Ca₀.₉₈Fe₄Pd₀.₃Ag₁₁.₇₈, ML-estimated lattice part of the thermal conductivity: 2.6 W/(m K) (RT)
Zn₀.₇₈Fe₀.₂₂S (space group P6₃mc), ML-estimated electronic permittivity: 5.3 (RT)
BaZrSe₀.₈S₂.₂, ML-estimated fundamental gap: 1.60 eV (RT)
K₃O₄Zn₂, ML-estimated average volume per atom: 16.20 Å³/atom (RT)